A fitted model's guesses for real and hypothetical materials

We ran ML-r2SCAN+rVV10 on the ML GaS/TiC(100) interface and found that its unrelaxed work of separation is 0.42 J/m².

We ran ML-r2SCAN on a neutral Ca vacancy in CaCu2O3 (space group Cmmm) (Ca-rich) and found that its formation energy is 7.34 eV.